Compound & Symmetry & Theory & Predicted band gap E$_{g}$ [eV] \\
\hline
UPdSi & Pnma & ML-r2SCAN & 0.00 \\
CaUTlCu14F20 & P1 & ML-r²SCAN+U & 0.50 \\